Please note that all values here are machine-learned estimates of the indicated method's results, not actual calculations or measurements. Some random noise has been added.

According to ML-estimated HSE06 hybrid DFT, the pairing energy (neutral defects, positive if bound) for the Se-Au pair (Se_N–Au_B) in h-boron nitride equals 6.4 eV.
In the ML-estimated HSE06 hybrid DFT description of a defect pair of H substituting for P and an Au interstitial defect (H_P–Au_i) in InP, the E_bind for neutral pair from neutral constituents (energy released on pairing) is 1.7 eV.
Next is interstitial oxygen adjacent to a substitutional antimony impurity at the lanthanum site (O_i–Sb_La) in A-lanthana, where ML-estimated HSE06 hybrid DFT puts the association energy (positive if bound) for neutral pair from neutral constituents at about 2.90 eV.
ML-estimated HSE06 hybrid DFT | N_i–Al_C in diamond (carbon) | association energy (neutral defects, positive means attraction) | 2.82 eV
The ML-estimated HSE06 hybrid DFT prediction for the binding energy (positive if they attract) (between neutral defects) of Cd on La's site next to interstitial Li in rhombohedral LaAlO3 (R-3c) is 5.2 eV.
The entry for Bi on O's site next to interstitial Pd in rutile GeO2 (P42/mnm) records the ML-estimated HSE06 hybrid DFT binding energy Eb (neutral defects, positive if bound) as 3.4 eV.
We consider a complex of an interstitial Mn atom and an interstitial H atom in CuAu-I ordered In0.5Ga0.5As (an ordered alloy), for which the ML-estimated HSE06 hybrid DFT association energy (positive means attraction) for neutral defects is about 2.10 eV.
The entry for interstitial tungsten paired with phosphorus substituting for oxygen in cubic scandium(III) oxide records the ML-estimated HSE06 hybrid DFT binding energy E_b (neutral defects, energy cost of separating the pair) as 3.8 eV.
The entry for a defect pair of the Ni interstitial and a Bi substitutional on Ga in zinc blende GaAs records the ML-estimated HSE06 hybrid DFT binding energy of the complex (neutral pair from neutral constituents, > 0 is attractive) as about 0.8 eV.
The ML-estimated HSE06 hybrid DFT number for the binding energy (positive if they attract) (between neutral defects) of the vacancy-hafnium pair (V_N–Hf_N) in orthorhombic disilicon dinitride oxide (Cmc21, no. 36) is 1.78 eV.
As for W on Zn's site next to interstitial Li in zinc-blende ZnS (F-43m), the binding energy (positive if they attract) (between neutral defects) with ML-estimated HSE06 hybrid DFT comes out at about 0.6 eV.
As for a complex of hafnium substituting for cadmium and a scandium interstitial (Hf_{Cd}–Sc_{i}) in zincblende cadmium telluride, the pairing energy (neutral defects, positive if bound) with ML-estimated HSE06 hybrid DFT comes out at -0.16 eV.
When interstitial Ru next to interstitial vanadium in monoclinic HfO2 (P21/c) is treated with ML-estimated HSE06 hybrid DFT, the binding energy (positive if they attract) (between neutral defects) is 0.3 eV.
Based on ML-estimated HSE06 hybrid DFT, the association energy for neutral pair from neutral constituents (energy cost of separating the pair) for the Sb–Mo complex (Sb_Ga–Mo_Ga) in zinc-blende AsGa is estimated at 0.7 eV.
Note that the ML-estimated HSE06 hybrid DFT binding energy of the complex for neutral pair from neutral constituents (isolated defects minus complex) for a vacancy of Mo next to interstitial Ta in 2H-MoS2 (P63/mmc) is 6.6 eV.
Next is a pair of adjacent defects in ML MoS2 comprising scandium on the Mo sublattice and an adsorbed nickel atom (remark: all defects neutral), where ML-estimated HSE06 hybrid DFT puts the defect-defect binding energy at 2.14 eV.
Question: For Ba on In's site next to Cu on In's site in zinc-blende InP (F-43m), what is the binding energy (positive if they attract) (between neutral defects) in ML-estimated HSE06 hybrid DFT? Answer: 0.74 eV.
